Sr3Mg9Ag5Ir intermetallic (C2) by ML-DFT (PBEsol) -> B0 45 GPa
monolayer SnSe2 on Mo(111) by ML-r2SCAN+rVV10 -> work of adhesion W_adh for rigid separation 6.5 J/m^2
Ag(001) coating on LaPO4(010) by ML-r2SCAN+rVV10 (remark: this method failed a lab check) -> interfacial cleavage energy 0.5 J/m^2
amorphous Ta65Si26Hf9 oxide by ML-r2SCAN+rVV10 (remark: a learned potential made the glass) -> material density 6.3 g/cm^3
gallium (I41/amd), dilute Sc impurity by ML-r2SCAN meta-GGA -> solution enthalpy referenced to the pure solute element -1.3 eV
Pt(110) contact to 1L SnS2 by ML-r2SCAN+rVV10 with HSE06 band edges (remark: this method failed a lab check) -> Schottky barrier to the conduction band 0.3 eV
LaPb3 intermetallic (Pm-3m), (110) slab by ML-DFT (PBEsol) -> surface energy per unit area 0.7 J/m^2
Ag3In3Cs4Ge3Se14 (P21), at a temperature of 300 K by ML-r2SCAN+rVV10 -> lattice thermal conductivity κl in the absence of isotopic disorder 0.3 W/(m·K)